Predictions of a model fitted to DFT for materials that may not exist

ScNiSi contact to GaP(110) | ML-r2SCAN with HSE06 band edges (remark: this method failed a lab check) | electron barrier 1.08 eV
Y3Si5 contact to AlGaN2(0001) | ML-r2SCAN with HSE06 band edges (remark: this method failed a lab check) | electron barrier 1.28 eV
VSb2 on AlGaN2(000-1) | ML-r2SCAN with HSE06 band edges (remark: this method failed a lab check) | electron barrier 1.93 eV
Ru2B3 on Ge(001) | ML-r2SCAN with HSE06 band edges (remark: this method failed a lab check) | electron barrier 0.56 eV
ZrGa2 contact to CdZnTe2(001) | ML-r2SCAN with HSE06 band edges (remark: this method failed a lab check) | electron barrier 0.71 eV
IrSi contact to β-Ga2O3(001) | ML-r2SCAN with HSE06 band edges (remark: this method failed a lab check) | electron barrier 0.49 eV
CoGa3 contact to GaAs(001) | ML-r2SCAN with HSE06 band edges (remark: this method failed a lab check) | electron barrier 0.62 eV
Ta3Sb contact to diamond(110) | ML-r2SCAN with HSE06 band edges (remark: this method failed a lab check) | electron barrier 4.35 eV
Zr2Si contact to α-Ga2O3(11-20) | ML-r2SCAN with HSE06 band edges (remark: this method failed a lab check) | electron barrier 0.26 eV
ErH2 contact to β-Ga2O3(001) | ML-r2SCAN with HSE06 band edges (remark: this method failed a lab check; 4f levels left out) | electron barrier -0.14 eV
HfRu contact to AlGaAs2(001) | ML-r2SCAN with HSE06 band edges (remark: this method failed a lab check) | electron barrier 0.84 eV
TaRu on InGaP2(001) | ML-r2SCAN with HSE06 band edges (remark: this method failed a lab check) | electron barrier 0.78 eV